# Surrogate-model predictions for materials that may not exist (not calculations)

When rhombohedral LiNiTe₂ in No. 166 is calculated with ML-HSE06, the predicted bandgap energy is 0.00 eV.
We ran ML-r2SCAN on monoclinic CsFeHP₃O₁₀ in No. 13 and found that its predicted bandgap energy is 2.20 eV.
We ran ML-r2SCAN on the (102̄) face of monoclinic FeTi₂Cl₁₀ in No. 12 and found that its E_surf is 0.08 J m⁻².
When the PtTe₂/ML BiOBr contact is calculated with ML-r2SCAN+rVV10, the unrelaxed work of separation W_sep is 0.22 J m⁻².
When the (201̄) face of monoclinic Sc₂NiSn₂ in No. 12 is calculated with ML-r2SCAN, the workfunction is 3.51 eV.
We ran ML-r2SCAN with HSE06 band edges on the niobium vacancy (VNb) in monoclinic LaNb₇O₁₂ in No. 14 (defect formation energy minimized over growth conditions) (remark: further charges may be stable) and found that its formation energy (E_F = E_g/2) is 2.41 eV.
We ran ML-r2SCAN on the (121) face of orthorhombic Hf₃IrMg in No. 74 and found that its r²SCAN adsorption energy of F is -2.93 eV.
When monoclinic Fe₂VSe₄ in No. 12 is calculated with ML-PBEsol, the room-temperature resistivity is 159 μΩ-cm.
When the Imm2 SrSi₆N₈(010)/I4₁/a NbO₂(100) heterojunction is calculated with ML-r2SCAN+rVV10 with HSE06 band edges, the valence band offset ΔE_v (positive if lower in NbO₂) is -1.13 eV.
We ran ML-r2SCAN+rVV10 on cubic TiMnPdP in No. 216 and found that its predicted bandgap energy is 0.00 eV.
We ran ML-r2SCAN on Cs-I and found that its bulk modulus B is 8.1 GPa.
We ran ML-r2SCAN on amorphous In81La19 oxide (remark: a learned potential made the glass) and found that its zero-frequency dielectric constant is 17.7.
We ran ML-r2SCAN with HSE06 band edges on 6H-SiC(0001) with an AuIn₂ overlayer (remark: this method failed a lab check) and found that its electron barrier height is 1.12 eV.
We ran ML-r2SCAN+rVV10 on lanthanum-phosphorus-selenium-sulfur glass (11 at.% La, 13 at.% P, 27 at.% Se and 49 at.% S) (remark: a learned potential made the glass) and found that its density ρ is 3.45 g/cm^3.
When the PbTiO₃/AgTaO₃ heterojunction, pseudomorphic on SrZrO₃(001) is calculated with an ML model of a dielectric-dependent hybrid+SOC (remark: this method failed a lab check), the valence band offset ΔE_v (positive if lower in AgTaO₃) is 0.49 eV.
We ran ML-r2SCAN on the (123̄2) face of rhombohedral AlSbO₃ in No. 160 and found that its ionization potential is 6.18 eV.